Approximate values from a learned model for materials that may not exist (not calculations)

AgMg4Au3Sc4O12 in C2/m | ML-HSE | estimated E_g 3.13 eV
WTl electrode on a-HfO2 | ML-r²SCAN (remark: a learned potential made the glass; this method failed a lab check) | gate electrode EWF 4.00 eV
Al0.625Ga0.375Sb/In0.125Al0.875Sb heterojunction, strained to InAs (001) | ML-HSE06+SOC (remark: this method failed a lab check) | valence-band edge of the first layer above that of the second layer 0.07 eV
Na2Te(111) [Fm-3m] with an Al(100) [Fm-3m] overlayer | ML-r2SCAN+rVV10 with HSE06 band edges (remark: this method failed a lab check) | φ_Bn 1.42 eV
RhPdMg in F-43m | ML-GGA-PBEsol | E_form -0.32 eV atom⁻¹
Mo6Fe7 in R-3m, one iron and one molybdenum atom with their lattice sites swapped, charge: 0 | ML-r²SCAN | formation energy of a pair of neighbouring anti-site defects 0.25 eV
PbNi6S8 in R-3, (4-3-11) surface | an ML model of the study of adsorption in HSE06 (starting from r2SCAN's structures) | HSE06 adsorption energy of F 0.46 eV
(111) Rb12Na3AgSe8 surface in P4/nbm | ML-r2SCAN+rVV10 | γ_surf 0.31 J m-2
amorphous Ga48Te38Ge14 | ML-r2SCAN+rVV10 (remark: a learned potential made the glass) | energy of formation -0.19 eV atom⁻¹
BiSc7S5 in Cmcm | ML-r2SCAN+rVV10 | E_form -1.83 eV atom⁻¹
crystalline W3ScN4 electrode on a-HfSiO4, with 7 O/nm² at the interface | ML-r²SCAN (remark: a learned potential made the glass) | unrelaxed work of adhesion 2.70 J m-2
Sc4ZnC2S in P-6m2, (0001) surface | ML-r²SCAN | γ_surf 1.17 J m-2
film of a-Hf0.6La0.4O1.8 on GaN | ML-r2SCAN with hybrid band edges (remark: a learned potential made the glass; this method failed a lab check) | electron injection barrier 1.85 eV
Ca(111)–AlN(11−20) (wurtzite structure) interface | ML-r2SCAN+rVV10 (remark: this method failed a lab check) | separation work 1.45 J m-2
Mn2FeN3 in C2/c, Ag_{Mn} | ML-DD-RSH-CAM (remark: further charges may be stable) | acceptor ionization energy (0/-1) 0.59 eV
(310) Mg2CdS3 surface in Cmc21 | ML-r2SCAN+rVV10 | γ_surf 0.67 J m-2